{"compound": "Co(0001) on top of VSi-terminated A15-type V3Si(001)", "method": "ML-r²SCAN+rVV10", "remark": "this method failed a lab check", "work of separation W_sep [J/m2]": 4.4}
{"compound": "Pb(111) on top of rock salt-type KCl(110)", "method": "ML-r²SCAN+rVV10", "remark": "this method failed a lab check", "work of separation W_sep [J/m2]": 0.2}
{"compound": "Zn(0001) on top of zabuyelite-type Li2CO3(001)", "method": "ML-r²SCAN+rVV10", "remark": "this method failed a lab check", "work of separation W_sep [J/m2]": 0.3}
{"compound": "Pb(001) on top of Ta-terminated TaN(10−11) (tungsten carbide type)", "method": "ML-r²SCAN+rVV10", "remark": "this method failed a lab check", "work of separation W_sep [J/m2]": 2.2}
{"compound": "Zn(0001) on top of tungsten carbide-type MoC(10−11)", "method": "ML-r²SCAN+rVV10", "remark": "this method failed a lab check", "work of separation W_sep [J/m2]": 2.4}
{"compound": "Sb(0001) on IrO2(110) (rutile structure)", "method": "ML-r²SCAN+rVV10", "remark": "this method failed a lab check", "work of separation W_sep [J/m2]": 1.7}
{"compound": "Cu(001) on top of antifluorite-type Li2O(110)", "method": "ML-r²SCAN+rVV10", "remark": "this method failed a lab check", "work of separation W_sep [J/m2]": 1.1}
{"compound": "Ir(001) on top of MnP-type NiSi(210)", "method": "ML-r²SCAN+rVV10", "remark": "this method failed a lab check", "work of separation W_sep [J/m2]": 4.7}
{"compound": "V(110) on top of SiO2(111) (α-cristobalite type)", "method": "ML-r²SCAN+rVV10", "remark": "this method failed a lab check", "work of separation W_sep [J/m2]": 1.8}
{"compound": "Ni(111) on top of zinc blende-type BAs(110)", "method": "ML-r²SCAN+rVV10", "remark": "this method failed a lab check", "work of separation W_sep [J/m2]": 2.7}
{"compound": "Ru(0001) on top of CrB-type VB(111)", "method": "ML-r²SCAN+rVV10", "remark": "this method failed a lab check", "work of separation W_sep [J/m2]": 5.4}
{"compound": "Al(111) on top of O-terminated delafossite-type PtCoO2(0001)", "method": "ML-r²SCAN+rVV10", "remark": "this method failed a lab check", "work of separation W_sep [J/m2]": 4.0}
{"compound": "Tl(0001) on top of B-terminated aluminium diboride-type MgB2(0001)", "method": "ML-r²SCAN+rVV10", "remark": "this method failed a lab check", "work of separation W_sep [J/m2]": 1.9}
{"compound": "Ru(0001) on top of W-terminated CuAl2-type W2B(001)", "method": "ML-r²SCAN+rVV10", "remark": "this method failed a lab check", "work of separation W_sep [J/m2]": 6.1}
{"compound": "NiAl(110) on top of rutile-type SnO2(100)", "method": "ML-r²SCAN+rVV10", "remark": "this method failed a lab check", "work of separation W_sep [J/m2]": 2.1}
{"compound": "AgMg(110) on AlPO4(10−12) (berlinite structure)", "method": "ML-r²SCAN+rVV10", "remark": "this method failed a lab check", "work of separation W_sep [J/m2]": 0.7}